A fitted model's guesses for real and hypothetical materials.

## LiPo₄Te₃ [Pm3̄m, #221]
ML-r2SCAN+rVV10 results
formation enthalpy: -0.2 eV per atom

## melt-quenched amorphous La₀.₆₂Al₀.₃Si₀.₀₈O₁.₅₄
ML-DFT-r2SCAN results
remark: a learned potential made the glass
predicted bandgap energy with band tails included: 4.1 eV